However they are worded, all statements below give machine-learned estimates of the named method's results, not calculations or measurements. Some random noise has been added.

The table lists the ML-HSE06 binding energy (positive if they attract) (between neutral defects) for a complex of a substitutional iron impurity at the scandium site and zirconium in an interstitial position in cubic O3Sc2 (Ia-3) as 4.7 eV.
Based on ML-HSE06, the pairing energy (positive = bound) for neutral pair from neutral constituents for V$_{\mathrm{Al}}$–Ni$_{\mathrm{Al}}$ in wurtzite AlN (P6$_{3}$mc) is estimated at 1.29 eV.
In this work, the binding energy of the complex for neutral pair from neutral constituents (> 0 is attractive) for F on S's site next to interstitial Au in 2H-WS2 (P63/mmc) at the ML-HSE06 level is 0.9 eV.
In the case of a vacancy of Zn next to Sn on Zn's site in ZnTe (F-43m), the binding energy of the complex (isolated defects minus complex) for neutral defects from ML-HSE06 is about 3.0 eV.
In ML-HSE06, the pair binding energy (neutral pair from neutral constituents, energy released on pairing) associated with a defect pair of substitutional In on the Ge site and an interstitial Cr atom in tetragonal germanium(IV) oxide is 3.6 eV.
Applied to the Zr interstitial paired with the Zn interstitial in c-BN, ML-HSE06 gives the Eb for neutral defects (> 0 is attractive) as 0.4 eV.
When a defect pair of an oxygen vacancy and a sulfur substitutional on oxygen in indium gallium zinc oxide (P2/m, monoclinic, alloy with ordered site occupancy) is treated with ML-HSE06, the binding energy E_b for neutral defects (isolated defects minus complex) is about 0.23 eV.
The ML-HSE06 value of the binding energy (positive if they attract) (between neutral defects) for Bi on Si's site next to interstitial W in 4H-SiC (P63mc) is 0.5 eV.
The ML-HSE06 complex binding energy (neutral pair from neutral constituents, positive means attraction) for a vacancy of N next to interstitial Ni in Si2N2O (Cmc21) is about 5.51 eV.
The value we adopt for the ML-HSE06 binding energy Eb for neutral defects (isolated defects minus complex) of the Sb–Zn complex (Sb_F–Zn_i) in cubic calcium difluoride is 3.8 eV.
ML-HSE06 predicts the pairing energy for neutral pair from neutral constituents (positive means attraction) for the F(Te)-Cu(i) associate in zinc-blende cadmium(II) telluride to be 0.5 eV.
In the case of the Au–Cr complex (Au_i–Cr_i) in rhombohedral perovskite LaAlO3, the pair binding energy (> 0 is attractive) for neutral pair from neutral constituents from ML-HSE06 is about 2.88 eV.
Property: binding energy (positive if they attract) (between neutral defects); system: a Zn interstitial paired with Se on the O site in anatase (titanium dioxide); ML-HSE06 value: 0.02 eV.
According to ML-HSE06, the E_bind for neutral pair from neutral constituents (positive if bound) for the Mnᵢ–Sb_Ga complex in ZnGaInO₄ (P2/m, no. 10, ordered alloy) equals 0.3 eV.
ML-HSE06 | the (V_Ga–Nb_Ga) defect complex in monoclinic gallium oxide | binding energy of the complex (positive = bound) for neutral pair from neutral constituents | about 5.6 eV
In the case of Cr at an interstitial site adjacent to a vacant Sc site in C-type scandium(III) oxide, the binding energy (positive if they attract) (between neutral defects) from ML-HSE06 is about 9.5 eV.
What does ML-HSE06 give for the complex binding energy (neutral pair from neutral constituents, isolated defects minus complex) of a defect pair of manganese at an interstitial site and selenium at the oxygen position in zircon-type ZrSiO4? about 0.1 eV.
